Estimates for ideal, clean interfaces

| Crystal | Method | Remark | W_sep [J m-2] |
|---|---|---|---|
| rhombohedral MoS2(0001)/mullite-type Bi2Al4O9(100) | estimated r²SCAN+rVV10 | - | 0.17 |
| cubic AuZn(111)/tetragonal TaO2(100) | estimated r²SCAN+rVV10 | - | 0.95 |
| trigonal Ag2BaS2(0001)/cubic GeTe(111) | estimated r²SCAN+rVV10 | - | 0.74 |
| Ta(110) coating on rhenium diboride-structured ReB2(11−20) | estimated r²SCAN+rVV10 | this method has passed no lab check, and failed one on pairs that react | 5.77 |